Estimates for ideal, clean interfaces

Task: estimate the ML-estimated r2SCAN+rVV10 result for tetragonal NbAs(101) on top of rhombohedral AgScO₂(01-12) (remark: this method failed a lab check: work of separation).
Answer: ideal work of separation 1.5 J/m²

Q: What does ML-estimated r2SCAN+rVV10 give for CsCl-type SmRh(111) on top of rhombohedral Al₂O₃(0001) (remark: this method failed a lab check: work of separation)?
A: The ideal work of separation is 2.9 J/m².

Q: What does ML-estimated r2SCAN+rVV10 give for tetragonal TiAl(001) on top of orthorhombic Sr₂Sn(001) (remark: this method failed a lab check: work of separation)?
A: The ideal work of separation is 1.7 J/m².

Task: estimate the ML-estimated r2SCAN+rVV10 result for cubic ErSb(100) on top of tetragonal Nb₅Si₃(100).
Answer: ideal work of separation 2.2 J/m²

Q: What does ML-estimated r2SCAN+rVV10 give for cubic ZrRu(100) on top of cubic SiGe(110) (remark: this method failed a lab check: work of separation)?
A: The ideal work of separation is 4.4 J/m².

Task: estimate the ML-estimated r2SCAN+rVV10 result for Fm-3m TbAs(100) on P63/mmc Re(10-10).
Answer: ideal work of separation 2.7 J/m²

Task: estimate the ML-estimated r2SCAN+rVV10 result for rhombohedral Pt₃Te₄(0001) on top of tetragonal BaS₃(100) (remark: this method failed a lab check: work of separation).
Answer: ideal work of separation 0.4 J/m²

Q: What does ML-estimated r2SCAN+rVV10 give for hexagonal BaAg₅(10-10) on top of orthorhombic MgB₇(011) (remark: this method failed a lab check: work of separation)?
A: The ideal work of separation is 2.1 J/m².

Task: estimate the ML-estimated r2SCAN+rVV10 result for Pm-3m HfRu(100) on R-3m SmSI(0001) (remark: this method failed a lab check: work of separation).
Answer: ideal work of separation 1 J/m²

Task: estimate the ML-estimated r2SCAN+rVV10 result for hexagonal AuSn(10-10) on top of fcc Au(110).
Answer: ideal work of separation 1.7 J/m²

Q: What does ML-estimated r2SCAN+rVV10 give for scheelite CaWO₄(101) on top of fluorite CaF₂(111)?
A: The ideal work of separation is 0.6 J/m².

Q: What does ML-estimated r2SCAN+rVV10 give for orthorhombic YGe₃(010) on top of cubic SrPd₂(100)?
A: The ideal work of separation is 2.9 J/m².